Zn2SeS (space group #122) | ML-r²SCAN | electron effective mass m* 0.166 m_0
Li3Sc3ZrS8 (space group #166) | ML-r²SCAN | electron effective mass m* 0.67 m_0
Rb2CrF6 (space group #164) | ML-r2SCAN+U | electron effective mass m* 27.1 m_0
In(SeO3)(OH) (space group #2) | ML-r²SCAN | electron effective mass m* 1.28 m_0
Li8Mn2InCu6Sn2O20 (space group #2) | ML-r2SCAN+U | electron effective mass m* 5.0 m_0
Li2FeIn2O5 (space group Cm) | ML-r2SCAN+U | electron effective mass m* 0.35 m_0
NaYSe2 (space group #166) | ML-r2SCAN+rVV10 | electron effective mass m* 0.50 m_0
Cs3AuI2 (space group Amm2) | ML-r2SCAN+rVV10 | electron effective mass m* 0.68 m_0
C10H10ClFN2OS (space group P-1) | ML-r2SCAN+rVV10 | electron effective mass m* 6.1 m_0
cobalt ludwigite (Co3O2(BO3)) | ML-r2SCAN+U | electron effective mass m* 2.8 m_0
Rb5S4F (space group #63) | ML-r2SCAN+rVV10 | electron effective mass m* 0.83 m_0
Ba3ScU2O9 (space group #8) | ML-r²SCAN | electron effective mass m* 6.9 m_0
ZnWF6 (space group #148) | ML-r2SCAN+U | electron effective mass m* 23.1 m_0
PbHfCl6 (space group P-31c) | ML-r2SCAN+rVV10 | electron effective mass m* 4.2 m_0
Ac(CN2)F (space group #63) | ML-r²SCAN | electron effective mass m* 0.81 m_0
C14H12BBrN2O2 (space group #12) | ML-r2SCAN+rVV10 | electron effective mass m* 5.4 m_0
RbNa3Mg16As12 (space group #123) | ML-r²SCAN | electron effective mass m* 0.31 m_0
GeOF (space group Pmmn) | ML-r2SCAN+U+rVV10 | electron effective mass m* 0.70 m_0
Tl8ThSe6 (space group #148) | ML-r²SCAN | electron effective mass m* 0.55 m_0
C10H10Br2 (space group #4) | ML-r2SCAN+rVV10 | electron effective mass m* 3.3 m_0
C6H7Br2N (space group #14) | ML-r2SCAN+rVV10 | electron effective mass m* 4.9 m_0
Cs7U3VBr15F6 (space group #81) | ML-r2SCAN+U | electron effective mass m* 20.1 m_0
Na5InCl6 (space group C2/m) | ML-r2SCAN+rVV10 | electron effective mass m* 0.95 m_0
LiCrF4 (space group #14) | ML-r2SCAN+U | electron effective mass m* 3.0 m_0